Machine-learning estimates, not calculations

TiAl(001)/GdTaO$_{4}$(001) / ML-r2SCAN+rVV10 (remark: this method failed a lab check: work of separation) / work of separation per unit area: 2.42 J/m2
CuZn(110) on top of ZnO(10$\bar{1}$0) (wurtzite type) / ML-r2SCAN+rVV10 (remark: this method failed a lab check: a work of adhesion's change between two substrates) / interface separation energy: 1.4 J/m2
Al(111) on MoSi-ended Mo3Si(001) (A15 structure) / ML-r2SCAN+rVV10 (remark: this method has passed no lab check, and failed one on pairs that react) / interface separation energy: 3.16 J/m2
hexagonal ZnS(10$\bar{1}$0) [4H polytype]/KAuO$_{2}$(010) / ML-r2SCAN+rVV10 / work of separation per unit area: 0.26 J/m2
MgTa$_{2}$O$_{6}$(100)/IrF$_{3}$(10$\bar{1}$1) / ML-r2SCAN+rVV10 / work of separation per unit area: 1.26 J/m2
NbIr(100)/CdZnTe$_{2}$(100) [zincblende (110)] / ML-r2SCAN+rVV10 (remark: this method failed a lab check: work of separation) / work of separation per unit area: 1.97 J/m2
CoAl(110)/CsICl$_{2}$(01$\bar{1}$2) / ML-r2SCAN+rVV10 (remark: this method failed a lab check: work of separation) / work of separation per unit area: 1.56 J/m2
P4/nmm ZrSiS(001) on Fm-3m SrCl2(111) / ML-r2SCAN+rVV10 (remark: this method failed a lab check: work of separation) / work of separation per unit area: 0.2 J/m2
CsS(011)/trigonal GeO$_{2}$(10$\bar{1}$0) / ML-r2SCAN+rVV10 / work of separation per unit area: 0.77 J/m2
TbMg(110)/Hf$_{2}$Si(101) / ML-r2SCAN+rVV10 / work of separation per unit area: 2.2 J/m2
Au(111)/LuPd(111) / ML-r2SCAN+rVV10 / work of separation per unit area: 3.33 J/m2
I41md NbAs(001) on Pnma Ni2Si(101) / ML-r2SCAN+rVV10 / work of separation per unit area: 4.47 J/m2
TiSi$_{2}$(001) (Cmcm)/TaRu(110) / ML-r2SCAN+rVV10 / work of separation per unit area: 4.5 J/m2
Ir(100)/HoTl(111) / ML-r2SCAN+rVV10 / work of separation per unit area: 4.32 J/m2
Re(0001) on Zr-ended SrZrO3(010) (orthorhombic perovskite structure) / ML-r2SCAN+rVV10 (remark: this method failed a lab check: a work of adhesion's change between two substrates) / interface separation energy: 1.64 J/m2
Ba$_{2}$Nb$_{5}$O$_{9}$(001)/NiO(100) / ML-r2SCAN+rVV10 (remark: this method failed a lab check: work of separation) / work of separation per unit area: 2.27 J/m2
Sr$_{3}$SiO(010)/Cs$_{2}$ZrCl$_{6}$(100) / ML-r2SCAN+rVV10 / work of separation per unit area: 0.59 J/m2
ScGe(010)/CoGe(100) / ML-r2SCAN+rVV10 / work of separation per unit area: 2.67 J/m2
Ti$_{2}$GaN(0001)/Ca$_{3}$VN$_{3}$(100) / ML-r2SCAN+rVV10 (remark: this method failed a lab check: work of separation) / work of separation per unit area: 1.66 J/m2
LuRh$_{2}$(111)/Tc(10$\bar{1}$1) / ML-r2SCAN+rVV10 / work of separation per unit area: 4.95 J/m2
Yb(100)/Th(100) / ML-r2SCAN+rVV10 / work of separation per unit area: 1.61 J/m2
V$_{3}$Sn(110)/Pd(100) / ML-r2SCAN+rVV10 / work of separation per unit area: 5.41 J/m2
P-6m2 ZrTe(11-20) on P63/mmc Na3P(0001) / ML-r2SCAN+rVV10 (remark: this method failed a lab check: work of separation) / work of separation per unit area: 0.88 J/m2
Ta$_{2}$B(101)/cubic ZrO$_{2}$(111) / ML-r2SCAN+rVV10 (remark: this method failed a lab check: work of separation) / work of separation per unit area: 2.18 J/m2
P-6m2 WC(10-10) on Pmmn Cu3Sn(100) / ML-r2SCAN+rVV10 / work of separation per unit area: 2.74 J/m2
Pnma ZrPtGe(101) on P2/c YTaO4(010) / ML-r2SCAN+rVV10 (remark: this method failed a lab check: work of separation) / work of separation per unit area: 1.08 J/m2
Sr(111) on LaScO3(001) (orthorhombic perovskite structure) / ML-r2SCAN+rVV10 (remark: this method failed a lab check: a work of adhesion's change between two substrates) / interface separation energy: 0.8 J/m2
Pd(001) on top of PdSi(011) (MnP type) / ML-r2SCAN+rVV10 (remark: this method has passed no lab check, and failed one on pairs that react) / interface separation energy: 3.9 J/m2
P4/mmm TaRu(110) on I4/m Ti4O5(001) / ML-r2SCAN+rVV10 / work of separation per unit area: 3.04 J/m2
cubic La(100)/TaRuSb(100) / ML-r2SCAN+rVV10 (remark: this method failed a lab check: work of separation) / work of separation per unit area: 2.54 J/m2
β-W(110)/PbCl$_{2}$(101) / ML-r2SCAN+rVV10 (remark: this method failed a lab check: work of separation) / work of separation per unit area: 1.58 J/m2
Hf(0001) on top of TiO$_{2}$(001) (brookite structure) / ML-r2SCAN+rVV10 (remark: this method failed a lab check: a work of adhesion's change between two substrates) / interface separation energy: 2.9 J/m2